1. orthorhombic YMg2Mn2Pd (#63): ML-r²SCAN+rVV10 plasma energy ħω_p 2.5 eV
2. tetragonal Al3AgGa2 (#123): ML-DFT-r2SCAN plasma energy ħω_p 9.2 eV
3. F-43m InP(110) on P-1 Ca2V2O7(001): ML-r²SCAN+rVV10 with HSE06 band edges band offset VBM(InP) − VBM(Ca2V2O7) 3.0 eV
4. stack of two Bi2Se3 monolayers: ML-r²SCAN+rVV10 (remark: this method failed a lab check) separation work 0.29 J m⁻²
5. interface of In0.375Al0.625As0.875P0.125 with In0.4375Al0.125Ga0.4375P, (110) orientation, at the in-plane lattice constant of Ge: ML-HSE06 + SOC (remark: this method failed a lab check) band offset CBM(In0.4375Al0.125Ga0.4375P) − CBM(In0.375Al0.625As0.875P0.125) 0.2 eV
6. CuZn3O3 (Cmc21): ML-DFT-r2SCAN heat of formation -1.2 eV per atom
7. orthorhombic Fe5Ni6Ge (#71): ML-DFT-r2SCAN heat of formation -0.1 eV per atom
8. monoclinic Co3Mn(PO4)4 (#6): ML-DFT-r2SCAN effective mass of a hole (m*h) 3 m0
9. hexagonal KNa2B7O12 (#169): ML-DFT-HSE06 predicted Eg 7.2 eV
10. rhombohedral Zr2B (#166): ML-DFT-r2SCAN predicted Eg 0.0 eV
11. tetragonal Zr2VB2 (#127): ML-DFT-r2SCAN modulus of elasticity in shear 129 GPa
12. tetragonal Ba4Ga3SiAg6Sn3 (#99): ML-DFT-r2SCAN predicted Eg 0.0 eV
13. Bi (R-3m), dilute Ti solute: ML-r²SCAN+rVV10 E_sol relative to the pure solute element 1.4 eV
14. trigonal BaTiSbPS8 (#147), at 300 K: ML-r²SCAN+rVV10 isotopically pure κph 1.1 W m-1 K-1
15. orthorhombic Si (#63), Cu at an interstitial site: ML-r²SCAN with HSE06 band edges (remark: further charges may be stable) transition level ε(+1/0) measured from the VBM 0.9 eV
16. monoclinic CuAlTeSe (#9), Cu monovacancy: ML-DFT-HSE06 (remark: further charges may be stable) transition level ε(0/-1) measured from the VBM 0.1 eV